Estimates for ideal, clean interfaces

Formula  Functional  Remark  Work of separation [J/m²]
Pm-3m NdZn(111) on I41/amd Sn(101)  ML-estimated r²SCAN+rVV10  -  2.1
Cmcm Pd3Te2(010) on Pm-3m CuAu3(100)  ML-estimated r²SCAN+rVV10  -  2.43
Pm-3m LaB6(111) on Fm-3m LaS(100)  ML-estimated r²SCAN+rVV10  -  1.13
cubic Cu3NbS4 (110)/cubic Cs2PbCl6 (110) stack  ML-estimated r²SCAN+rVV10  -  0.68
D03 Fe3Al (110)/antiperovskite Ti3AlN (110) stack  ML-estimated r²SCAN+rVV10  -  4.08
hexagonal Zn (0001)/antifluorite Na2Te (110) stack  ML-estimated r²SCAN+rVV10  this method failed a lab check: work of separation  0.62
Im-3m Mo(100) on Fm-3m ThN(100)  ML-estimated r²SCAN+rVV10  -  3.07
hexagonal Y5Ge3 (10-10)/TiSi2 (010) [Fddd] stack  ML-estimated r²SCAN+rVV10  -  2.39
orthorhombic BaCO3 (001)/cubic GaN (111)B stack  ML-estimated r²SCAN+rVV10  -  1.22
Pnnm FeAs2(010) on Pm-3m SrMnO3(110)  ML-estimated r²SCAN+rVV10  -  1.27
hexagonal WB2 (0001)/hexagonal NbB2 (10-11) stack  ML-estimated r²SCAN+rVV10  -  5.06
fcc Al (111)/orthorhombic In4Se3 (010) stack  ML-estimated r²SCAN+rVV10  this method failed a lab check: work of separation  0.41
CsCl-type NdZn (111)/delafossite CuCrO2 (11-20) stack  ML-estimated r²SCAN+rVV10  this method failed a lab check: work of separation  2.22
orthorhombic SrSn (111)/hexagonal Co (10-10) stack  ML-estimated r²SCAN+rVV10  -  2.19
TiSi2 (111) [Fddd]/fluorite-type NiSi2 (111) stack  ML-estimated r²SCAN+rVV10  -  1.85
TiAl (101) on top of baddeleyite-type ZrO2 (111)  ML-estimated r²SCAN+rVV10  this method failed a lab check: a work of adhesion's change between two substrates  1.77